{"compound": "triclinic Mo7WZr4O32", "space_group": "P1, No. 1", "method": "ML-DFT-r2SCAN", "electron effective mass [m₀]": 2.74}
{"compound": "orthorhombic PaAuCsTe3", "space_group": "Cmcm, No. 63", "method": "ML-r2SCAN+rVV10", "electron effective mass [m₀]": 7.9}